Calculated results with some random noise added

approximate hybrid DFT (HSE06) predicts that a pair made of a nitrogen atom occupying an oxygen lattice site and an aluminum vacancy (NO–VAl) in sapphire (aluminum(III) oxide) (remark: N_O–v_Al can rearrange into a lower defect; v_Al can rearrange into a lower defect) has a binding energy E$_{b}$ for (N$_{\mathrm{O}}$-V$_{\mathrm{Al}}$)$^{×}$ formed from N$_{\mathrm{O}}^{×}$ + V$_{\mathrm{Al}}^{×}$ (positive means attraction) of 3.56 eV.

approximate hybrid DFT (HSE06) predicts that a pair made of an aluminum atom occupying a hafnium lattice site and a scandium atom occupying a hafnium lattice site (AlHf–ScHf) in ferroelectric orthorhombic hafnium(IV) oxide has a binding energy E$_{b}$ for (Al$_{\mathrm{Hf}}$-Sc$_{\mathrm{Hf}}$)′′ formed from Al$_{\mathrm{Hf}}$′ + Sc$_{\mathrm{Hf}}$′ (positive means attraction) of 0.3 eV.

approximate hybrid DFT (HSE06) gives Nb on Zr's site next to Si on Zr's site in monoclinic ZrO2 (space group P21/c) a binding energy E$_{b}$ for (Nb$_{\mathrm{Zr}}$-Si$_{\mathrm{Zr}}$)′ formed from Nb$_{\mathrm{Zr}}$′ + Si$_{\mathrm{Zr}}^{×}$ (positive means attraction) of -0.2 eV.